Estimates for ideal, clean interfaces

formula; functional; remark; work of separation [J/m²]
C2/m In2Si2O7(010) on I4/mmm SrO2(001); ML-r²SCAN+rVV10; -; 0.8
Cmcm CrB(010) on R-3m PtTe(0001); ML-r²SCAN+rVV10; -; 2.3
Pm-3m NdCd(110) on Pna21 LiB3O5(100); ML-r²SCAN+rVV10; this method failed a lab check: work of separation; 1
Pa-3 PdAs2(110) on P-4m2 AlInAs2(100) [zincblende (110)]; ML-r²SCAN+rVV10; this method failed a lab check: work of separation; 1.4